Estimates for ideal, clean interfaces

At the estimated r2SCAN+rVV10 level, Cu2SnS3 (010) [Cc] grown on BaSiN2 (010) [Cmce] shows a work of interfacial separation of 0.72 J/m^2. At the estimated r2SCAN+rVV10 level, Ca3Ti2O7 (110) [Cmc2_1] grown on CaWO4 (001) [I4_1/a] shows a work of interfacial separation of 0.99 J/m^2. According to estimated r2SCAN+rVV10, TiAl (001) [P4/mmm] grown on TaVO5 (100) [Pnma] (remark: this method failed a lab check: work of separation) has a work of interfacial separation of 3.07 J/m^2. According to estimated r2SCAN+rVV10, WC (11-20) [P-6m2] grown on SrZnO2 (100) [Pnma] (remark: this method failed a lab check: work of separation) has a work of interfacial separation of 1.41 J/m^2. According to estimated r2SCAN+rVV10, Rh (110) [Fm-3m] grown on GaP (110) [F-43m] (remark: this method failed a lab check: work of separation) has a work of interfacial separation of 3.38 J/m^2. According to estimated r2SCAN+rVV10, K(110) on Ca-ended CaTiO3(010) (orthorhombic perovskite structure) (remark: this method failed a lab check: a work of adhesion's change between two substrates) has a work of separation (WoS) of 0.27 J/m^2. At the estimated r2SCAN+rVV10 level, Pm-3m ScAl3(110) on R-3m RbYS2(10-14) (remark: this method failed a lab check: work of separation) shows a work of interfacial separation of 0.84 J/m^2. According to estimated r2SCAN+rVV10, NbSe2 (0001) [P6_3/mmc] grown on LaNi2 (110) [Fd-3m] has a work of interfacial separation of 2.08 J/m^2. At the estimated r2SCAN+rVV10 level, Fdd2 Y3Ge5(010) on Fm-3m TbAs(100) shows a work of interfacial separation of 1.16 J/m^2. At the estimated r2SCAN+rVV10 level, ScAl3 (111) [Pm-3m] grown on Si (111) [Fd-3m] (remark: this method failed a lab check: work of separation) shows a work of interfacial separation of 2.39 J/m^2. At the estimated r2SCAN+rVV10 level, R-3m HgIn(01-12) on Fd-3m Bi2Ir2O7(111) shows a work of interfacial separation of 1.41 J/m^2. According to estimated r2SCAN+rVV10, Pm-3m ScPt3(100) on Pm-3m SmRh(100) has a work of interfacial separation of 4.2 J/m^2. At the estimated r2SCAN+rVV10 level, Hf (0001) [P6_3/mmc] grown on TaP (001) [I4_1md] shows a work of interfacial separation of 4.76 J/m^2. At the estimated r2SCAN+rVV10 level, HfB2 (0001) [P6/mmm] grown on Rb2PtS2 (011) [Immm] (remark: this method failed a lab check: work of separation) shows a work of interfacial separation of 1.52 J/m^2. According to estimated r2SCAN+rVV10, PtGe (001) [Pnma] grown on NbFeSb (100) [F-43m] (remark: this method failed a lab check: work of separation) has a work of interfacial separation of 2.61 J/m^2. According to estimated r2SCAN+rVV10, Mo3B2 (100) [P4/mbm] grown on CoPt (001) [P4/mmm] has a work of interfacial separation of 5.15 J/m^2. At the estimated r2SCAN+rVV10 level, the TiN (001)–TiB (101) (FeB structure) interface (remark: this method has passed no lab check, and failed one on pairs that react) shows a work of separation (WoS) of 2.57 J/m^2. According to estimated r2SCAN+rVV10, Fd-3m TiW(100) [bcc (100)] on I4/mcm Mo5Si3(110) has a work of interfacial separation of 4.37 J/m^2. According to estimated r2SCAN+rVV10, Cmcm HfSi2(021) on P-31c Ti6O(10-10) has a work of interfacial separation of 4.08 J/m^2. At the estimated r2SCAN+rVV10 level, the Y (0001)–YB6 (111) (calcium hexaboride structure) interface (remark: this method has passed no lab check, and failed one on pairs that react) shows a work of separation (WoS) of 2.48 J/m^2. According to estimated r2SCAN+rVV10, R-3m BaTiF6(10-10) on Fm-3m SrO(100) has a work of interfacial separation of 0.44 J/m^2. According to estimated r2SCAN+rVV10, Ti5Al2C3 (0001) [R-3m] grown on RuO2 (101) [P4_2/mnm] has a work of interfacial separation of 5.6 J/m^2. At the estimated r2SCAN+rVV10 level, Ba2OTe (001) [P4/nmm] grown on HfO2 (100) [Pca2_1] shows a work of interfacial separation of 0.88 J/m^2. At the estimated r2SCAN+rVV10 level, AlP (100) [F-43m] grown on BaO2 (001) [I4/mmm] shows a work of interfacial separation of 1.34 J/m^2. At the estimated r2SCAN+rVV10 level, R-3m PdCoO2(0001) on P63/mcm Nb5N6(0001) shows a work of interfacial separation of 4.13 J/m^2. According to estimated r2SCAN+rVV10, InSiTe3 (0001) [P-31m] grown on Na2Se (111) [Fm-3m] has a work of interfacial separation of 0.3 J/m^2. According to estimated r2SCAN+rVV10, Pbam Pb3O4(100) on P-3m1 La2O2Se(0001) has a work of interfacial separation of 0.91 J/m^2. According to estimated r2SCAN+rVV10, Hf2Ge (211) [I4/mcm] grown on BaNb7O9 (001) [P4/mmm] has a work of interfacial separation of 1.66 J/m^2. According to estimated r2SCAN+rVV10, Ca(111) on YAlO3(010) (orthorhombic perovskite structure) (remark: this method failed a lab check: a work of adhesion's change between two substrates) has a work of separation (WoS) of 2.72 J/m^2. At the estimated r2SCAN+rVV10 level, TaSb2 (001) [C2/m] grown on LuNbO4 (010) [C2/c] (remark: this method failed a lab check: work of separation) shows a work of interfacial separation of 1.11 J/m^2. At the estimated r2SCAN+rVV10 level, Ni3C (10-14) [R-3c] grown on Pt5Se4 (001) [P2_1/c] shows a work of interfacial separation of 2.87 J/m^2. At the estimated r2SCAN+rVV10 level, InTe (111) [Fm-3m] grown on PbTi3O7 (001) [P2_1/m] (remark: this method failed a lab check: work of separation) shows a work of interfacial separation of 0.58 J/m^2.